Surrogate-model predictions

ML-predicted r2SCAN+rVV10 predicts that TaN (10-11) [P-62m]/Ir4Si5 (001) has a W_sep of 3.12 J m⁻².
ML-predicted r2SCAN+rVV10 gives TiN (100)/ZnIn2Te4 (100) (remark: this method failed a lab check: work of separation) a W_sep of 0.57 J m⁻².
ML-predicted r2SCAN+rVV10 gives Os (0001)/W2C (101) a W_sep of 4.92 J m⁻².
ML-predicted r2SCAN+rVV10 predicts that ZnCr2O4 (100)/cubic CuI (100) has a W_sep of 0.95 J m⁻².
ML-predicted r2SCAN+rVV10 gives ZrN (100)/TaON (100) (remark: this method failed a lab check: work of separation) a W_sep of 1.96 J m⁻².
ML-predicted r2SCAN+rVV10 gives YFeO3 (001)/cubic ZnS (110) a W_sep of 1.3 J m⁻².
ML-predicted r2SCAN+rVV10 gives Sn (110)/ScS (100) a W_sep of 0.95 J m⁻².
ML-predicted r2SCAN+rVV10 gives DyH2 (111)/Ti2AlC (0001) a W_sep of 2.59 J m⁻².
ML-predicted r2SCAN+rVV10 predicts that CuGaSe2 (110)/Ba2TiO4 (10-1) has a W_sep of 1.11 J m⁻².
ML-predicted r2SCAN+rVV10 gives PdCoO2 (01-15)/BaS (100) (remark: this method failed a lab check: work of separation) a W_sep of 1.15 J m⁻².
ML-predicted r2SCAN+rVV10 gives V (110) on top of Ta2B (101) (CuAl2 structure) (remark: this method has passed no lab check, and failed one on pairs that react) a W_sep of 5.05 J m⁻².
ML-predicted r2SCAN+rVV10 gives RhSi (110)/CoPt (100) a W_sep of 4.22 J m⁻².
ML-predicted r2SCAN+rVV10 predicts that CoPt (100)/MgBr2 (0001) (remark: this method failed a lab check: work of separation) has a W_sep of 0.4 J m⁻².
ML-predicted r2SCAN+rVV10 predicts that I4/mmm In(110) on P-3m1 Sc2C(0001) has a W_sep of 2.34 J m⁻².
ML-predicted r2SCAN+rVV10 gives MgPd (110)/NiS (11-20) a W_sep of 1.84 J m⁻².
ML-predicted r2SCAN+rVV10 predicts that SrBi2Ta2O9 (100)/ZnIn2Se4 (100) has a W_sep of 0.67 J m⁻².
ML-predicted r2SCAN+rVV10 gives Ta(110) on Ta-ended TaN(10−11) (tungsten carbide structure) (remark: this method has passed no lab check, and failed one on pairs that react) a W_sep of 4.96 J m⁻².
ML-predicted r2SCAN+rVV10 predicts that SnO2 (100)/SrS (100) has a W_sep of 0.69 J m⁻².
ML-predicted r2SCAN+rVV10 gives P-3m1 Ni2In3(10-10) on Fd-3m LuRh2(110) a W_sep of 3.24 J m⁻².
ML-predicted r2SCAN+rVV10 gives P63/mmc Ti2GaN(0001) on Pmmn Cu3Al(001) a W_sep of 4.12 J m⁻².
ML-predicted r2SCAN+rVV10 gives Ru (0001)/NiBr2 (0001) (remark: this method failed a lab check: work of separation) a W_sep of 0.47 J m⁻².
ML-predicted r2SCAN+rVV10 gives Ti3Ge (110)/Nb5N6 (10-12) a W_sep of 4.05 J m⁻².
ML-predicted r2SCAN+rVV10 predicts that ScSe (100)/ZrSi2 (010) has a W_sep of 3.19 J m⁻².